Output of a DFT surrogate for real and hypothetical materials (not calculations):

Calculations on Zn8InGa15O32 in R-3m with ML-HSE06 yield an estimated band gap of 4.1 eV.
Calculations on Bi3SbS6 in Pmc21, No. 26 with ML-r2SCAN+rVV10 yield a hole mass of 1.6 m_e.